Estimates, from a fitted model

# ML-estimated volume per atom [Å³ per atom]; ML-estimated thermal conductivity [W m⁻¹ K⁻¹]; ML-estimated volume modulus [GPa]; ML-estimated Hill shear modulus [GPa]; ML-estimated enthalpy of formation from the elements [eV per atom]
PdCl3 23 2.96 20.5 9.4 -0.55
CaB2Cl8 26 1.28 13.0 6.4 -1.6
Sc2Ga 21 7.9 77 42.9 -0.60
Cs4Ba3TbSc9S20 25 1.09 48.3 28.8 -2.2
Ba2Fe2H2OF10 13.0 1.75 46.1 22.4 -2.9
Yb4ZrZn2Te2Se8 26 0.79 54 22.7 -1.5
AgPr2IrO6 13.4 2.19 143 41.1 -2.2
K7Cr6CoMo2O29 16.3 1.57 28.8 12.3 -1.9
K9Tb3Hf2Ti6Te25 33 0.477 21.6 13.2 -1.1
KFeI4O12 15.4 1.48 40.5 19.1 -0.73
KRbSO4 16.5 1.13 29.4 14.8 -2.1
CaYbO3 13.4 4.05 124 59 -3.4
BaInSbS4 27 0.72 29.0 16.6 -1.1
NaGaSiO4 13.2 3.46 60 30.9 -2.7
La2H8Mo3O16 12.0 1.65 47.7 21.5 -2.0
In2SiSnO6 13.8 2.79 101 43.9 -2.1